Cl_O in andalusite (Al₂SiO₅) (under the most favorable growth conditions for the defect) was studied in ML-r²SCAN with HSE06 band edges (remark: further charges may be stable), where its E_f(q = -1, EF = E_VBM) equals 8.12 eV.
Al_Si in Cu₂ZnSiS₄ (copper zinc silicon sulfide) (space group #121) (under the most favorable growth conditions for the defect) was studied in ML-r²SCAN with HSE06 band edges (remark: further charges may be stable), where its E_f(q = -1, EF = E_VBM) equals 1.26 eV.